{"formula": "interface between HfPd3 and GaN(10-10)", "xc": "ML-r²SCAN with HSE06 band edges", "remark": "this method failed a lab check", "electron barrier [eV]": 0.94}
{"formula": "interface between TiB2 and GaSb(001)", "xc": "ML-r²SCAN with HSE06 band edges", "remark": "this method failed a lab check", "electron barrier [eV]": 0.40}
{"formula": "interface between HfRh and GaN(10-10)", "xc": "ML-r²SCAN with HSE06 band edges", "remark": "this method failed a lab check", "electron barrier [eV]": 0.65}
{"formula": "interface between FeCo2Ga and Ge(111)", "xc": "ML-r²SCAN with HSE06 band edges", "remark": "this method failed a lab check", "electron barrier [eV]": 0.57}
{"formula": "interface between Zr and ZnO(000-1)", "xc": "ML-r²SCAN with HSE06 band edges", "remark": "this method failed a lab check", "electron barrier [eV]": -0.12}
{"formula": "ZrRh3 on Ga2AsP(110)", "xc": "ML-r²SCAN with HSE06 band edges", "remark": "this method failed a lab check", "electron barrier [eV]": 1.01}
{"formula": "Au2Bi on AlN(10-10)", "xc": "ML-r²SCAN with HSE06 band edges", "remark": "this method failed a lab check", "electron barrier [eV]": 2.91}
{"formula": "interface between LaTe and 4H-SiC(0001)", "xc": "ML-r²SCAN with HSE06 band edges", "remark": "this method failed a lab check", "electron barrier [eV]": 0.88}